Properties predicted by machine learning for real and hypothetical materials (not simulated directly):

We ran an ML model of a dielectric-dependent hybrid + SOC on the interface of SrₓCa₁₋ₓTiO₃ (x = 0.5) with KₓAg₁₋ₓTaO₃ (x = 0.5) on SrTiO₃(001) (remark: this method failed a lab check) and found that its valence band offset ΔE_v (positive if lower in K₀.₅Ag₀.₅TaO₃) is -0.1 eV.
We ran an ML model of a dielectric-dependent hybrid + SOC on the interface of β-Al₀.₂₅In₀.₂₅Ga₁.₅O₃ with β-(AlₓGa₁₋ₓ)₂O₃ (x = 0.375) on β-Al₁.₂₅Ga₀.₇₅O₃(2̄01) (remark: this method failed a lab check) and found that its valence band offset ΔE_v (positive if lower in β-Al₀.₇₅Ga₁.₂₅O₃) is 0.3 eV.
When the interface of SrₓPb₁₋ₓHfO₃ (x = 0.5) with lanthanum scandate on PbSnO₃(001) is calculated with an ML model of a dielectric-dependent hybrid + SOC (remark: this method failed a lab check), the valence band offset ΔE_v (positive if lower in LaScO₃) is 0.8 eV.
When the interface of β-(InₓGa₁₋ₓ)₂O₃ (x = 0.25) with β-(AlₓGa₁₋ₓ)₂O₃ (x = 0.375) on β-Ga₂O₃(010) is calculated with an ML model of a dielectric-dependent hybrid + SOC (remark: this method failed a lab check), the valence band offset ΔE_v (positive if lower in β-Al₀.₇₅Ga₁.₂₅O₃) is 0.0 eV.
When the interface of β-(AlₓGa₁₋ₓ)₂O₃ (x = 0.375) with β-AlGaO₃ on β-Al₀.₂₅In₀.₂₅Ga₁.₅O₃(2̄01) is calculated with an ML model of a dielectric-dependent hybrid + SOC (remark: this method failed a lab check), the valence band offset ΔE_v (positive if lower in β-AlGaO₃) is 0.1 eV.
We ran an ML model of a dielectric-dependent hybrid + SOC on the interface of β-(AlₓGa₁₋ₓ)₂O₃ (x = 0.625) with β-(AlₓGa₁₋ₓ)₂O₃ (x = 0.75) on β-Ga₂O₃(001) (remark: this method failed a lab check) and found that its valence band offset ΔE_v (positive if lower in β-Al₁.₅Ga₀.₅O₃) is 0.1 eV.
We ran an ML model of a dielectric-dependent hybrid + SOC on β-Al1.25In0.5Ga0.25O3/β-AlIn0.5Ga0.5O3 on β-Al0.75Ga1.25O3(−201) (remark: this method failed a lab check) and found that its valence band offset ΔE_v (positive if lower in β-AlIn₀.₅Ga₀.₅O₃) is -0.1 eV.
We ran an ML model of a dielectric-dependent hybrid + SOC on the interface of sodium antimonate with Ca₀.₅Pb₀.₅Sn₀.₂₅Ti₀.₇₅O₃ on LaAl₀.₇₅Sc₀.₂₅O₃(001) (remark: this method failed a lab check) and found that its valence band offset ΔE_v (positive if lower in Ca₀.₅Pb₀.₅Sn₀.₂₅Ti₀.₇₅O₃) is -2.2 eV.
When the interface of Sr₀.₅Ca₀.₅Hf₀.₇₅Sn₀.₂₅O₃ with BaHfₓTi₁₋ₓO₃ (x = 0.25) on YAl₀.₂₅Lu₀.₇₅O₃(001) is calculated with an ML model of a dielectric-dependent hybrid + SOC (remark: this method failed a lab check), the valence band offset ΔE_v (positive if lower in BaHf₀.₂₅Ti₀.₇₅O₃) is -0.6 eV.
When the interface of BaTiₓGe₁₋ₓO₃ (x = 0.5) with SrₓPb₁₋ₓHfO₃ (x = 0.5) on K₀.₅Ag₀.₅NbO₃(001) is calculated with an ML model of a dielectric-dependent hybrid + SOC (remark: this method failed a lab check), the valence band offset ΔE_v (positive if lower in Sr₀.₅Pb₀.₅HfO₃) is -0.7 eV.
When the interface of β-(AlₓGa₁₋ₓ)₂O₃ (x = 0.125) with β-Ga₂O₃ on β-Al₁.₅In₀.₂₅Ga₀.₂₅O₃(010) is calculated with an ML model of a dielectric-dependent hybrid + SOC (remark: this method failed a lab check), the valence band offset ΔE_v (positive if lower in β-Ga₂O₃) is 0.0 eV.
When the interface of lead metastannate with potassium tantalate on PbZr₀.₇₅Sn₀.₂₅O₃(001) is calculated with an ML model of a dielectric-dependent hybrid + SOC (remark: this method failed a lab check), the valence band offset ΔE_v (positive if lower in KTaO₃) is 0.4 eV.
We ran an ML model of a dielectric-dependent hybrid + SOC on the interface of yttrium scandate with Ba₀.₅Sr₀.₅Hf₀.₂₅Ti₀.₇₅O₃ on BaHf₀.₂₅Ti₀.₇₅O₃(001) (remark: this method failed a lab check) and found that its valence band offset ΔE_v (positive if lower in Ba₀.₅Sr₀.₅Hf₀.₂₅Ti₀.₇₅O₃) is -0.1 eV.
We ran an ML model of a dielectric-dependent hybrid + SOC on β-AlGaO3/β-Al1.5Ga0.5O3 on β-Al1.5In0.5O3(001) (remark: this method failed a lab check) and found that its valence band offset ΔE_v (positive if lower in β-Al₁.₅Ga₀.₅O₃) is 0.2 eV.
When the interface of CaₓPb₁₋ₓHfO₃ (x = 0.5) with strontium stannate on Ba₀.₅Pb₀.₅Hf₀.₅Ti₀.₅O₃(001) is calculated with an ML model of a dielectric-dependent hybrid + SOC (remark: this method failed a lab check), the valence band offset ΔE_v (positive if lower in SrSnO₃) is 1.7 eV.
When the interface of KₓNa₁₋ₓSbO₃ (x = 0.5) with lead titanate on YScO₃(001) is calculated with an ML model of a dielectric-dependent hybrid + SOC (remark: this method failed a lab check), the valence band offset ΔE_v (positive if lower in PbTiO₃) is -1.7 eV.
We ran an ML model of a dielectric-dependent hybrid + SOC on the interface of Ba₀.₅Ca₀.₅Zr₀.₇₅Sn₀.₂₅O₃ with Sr₀.₅Pb₀.₅Hf₀.₅Ti₀.₅O₃ on CaZr₀.₇₅Hf₀.₂₅O₃(001) (remark: this method failed a lab check) and found that its valence band offset ΔE_v (positive if lower in Sr₀.₅Pb₀.₅Hf₀.₅Ti₀.₅O₃) is -1.5 eV.
When the interface of β-(InₓGa₁₋ₓ)₂O₃ (x = 0.125) with β-(AlₓGa₁₋ₓ)₂O₃ (x = 0.375) on β-Al₁.₅In₀.₅O₃(2̄01) is calculated with an ML model of a dielectric-dependent hybrid + SOC (remark: this method failed a lab check), the valence band offset ΔE_v (positive if lower in β-Al₀.₇₅Ga₁.₂₅O₃) is 0.2 eV.
We ran an ML model of a dielectric-dependent hybrid + SOC on the interface of lead hafnate with BaₓPb₁₋ₓSnO₃ (x = 0.5) on LaScO₃(001) (remark: this method failed a lab check) and found that its valence band offset ΔE_v (positive if lower in Ba₀.₅Pb₀.₅SnO₃) is 0.8 eV.
We ran an ML model of a dielectric-dependent hybrid + SOC on β-Al0.75Ga1.25O3/β-Al0.5In0.25Ga1.25O3 on β-In0.5Ga1.5O3(010) (remark: this method failed a lab check) and found that its valence band offset ΔE_v (positive if lower in β-Al₀.₅In₀.₂₅Ga₁.₂₅O₃) is 0.0 eV.
When BaSnO3/CaSnO3 on LaSc0.75In0.25O3(001) is calculated with an ML model of a dielectric-dependent hybrid + SOC (remark: this method failed a lab check), the valence band offset ΔE_v (positive if lower in CaSnO₃) is 0.1 eV.
We ran an ML model of a dielectric-dependent hybrid + SOC on the interface of LaAlₓSc₁₋ₓO₃ (x = 0.25) with YScₓLu₁₋ₓO₃ (x = 0.5) on SrSnO₃(001) (remark: this method failed a lab check) and found that its valence band offset ΔE_v (positive if lower in YSc₀.₅Lu₀.₅O₃) is -0.2 eV.
We ran an ML model of a dielectric-dependent hybrid + SOC on the interface of β-Ga₂O₃ with β-AlInₓGa₁₋ₓO₃ (x = 0.25) on β-Al₁.₅In₀.₅O₃(010) (remark: this method failed a lab check) and found that its valence band offset ΔE_v (positive if lower in β-AlIn₀.₂₅Ga₀.₇₅O₃) is 0.1 eV.
We ran an ML model of a dielectric-dependent hybrid + SOC on the interface of lanthanum lutetium oxide with Ba₀.₅Pb₀.₅Zr₀.₇₅Ge₀.₂₅O₃ on PbZr₀.₅Hf₀.₅O₃(001) (remark: this method failed a lab check) and found that its valence band offset ΔE_v (positive if lower in Ba₀.₅Pb₀.₅Zr₀.₇₅Ge₀.₂₅O₃) is 0.0 eV.
When the interface of Ba₀.₅Sr₀.₅Zr₀.₅Hf₀.₅O₃ with silver tantalate on SrTiO₃(001) is calculated with an ML model of a dielectric-dependent hybrid + SOC (remark: this method failed a lab check), the valence band offset ΔE_v (positive if lower in AgTaO₃) is -0.9 eV.
We ran an ML model of a dielectric-dependent hybrid + SOC on the interface of LaAlₓY₁₋ₓO₃ (x = 0.25) with calcium stannate on PbTiO₃(001) (remark: this method failed a lab check) and found that its valence band offset ΔE_v (positive if lower in CaSnO₃) is 0.9 eV.
When SrZrO3/BiGa0.5Lu0.5O3 on PbZrO3(001) is calculated with an ML model of a dielectric-dependent hybrid + SOC (remark: this method failed a lab check), the valence band offset ΔE_v (positive if lower in BiGa₀.₅Lu₀.₅O₃) is -1.2 eV.
When the interface of β-AlₓIn₁₋ₓGaO₃ (x = 0.75) with β-Al₀.₅In₀.₂₅Ga₁.₂₅O₃ on β-AlIn₀.₂₅Ga₀.₇₅O₃(010) is calculated with an ML model of a dielectric-dependent hybrid + SOC (remark: this method failed a lab check), the valence band offset ΔE_v (positive if lower in β-Al₀.₅In₀.₂₅Ga₁.₂₅O₃) is -0.1 eV.
When La0.5Y0.5AlO3/Ca0.5Pb0.5Sn0.25Ti0.75O3 on AgNbO3(001) is calculated with an ML model of a dielectric-dependent hybrid + SOC (remark: this method failed a lab check), the valence band offset ΔE_v (positive if lower in Ca₀.₅Pb₀.₅Sn₀.₂₅Ti₀.₇₅O₃) is -1.2 eV.
When the interface of silver niobate with silver tantalate on GdScO₃(001) is calculated with an ML model of a dielectric-dependent hybrid + SOC (remark: this method failed a lab check), the valence band offset ΔE_v (positive if lower in AgTaO₃) is 0.2 eV.
We ran an ML model of a dielectric-dependent hybrid + SOC on SrHfO3/SrHfO3 on Sr0.5Pb0.5HfO3(001) (remark: this method failed a lab check) and found that its valence band offset ΔE_v (positive if lower in the second layer) is 0.0 eV.
We ran an ML model of a dielectric-dependent hybrid + SOC on the interface of SrSnₓTi₁₋ₓO₃ (x = 0.75) with potassium niobate on SrTiO₃(001) (remark: this method failed a lab check) and found that its valence band offset ΔE_v (positive if lower in KNbO₃) is -0.4 eV.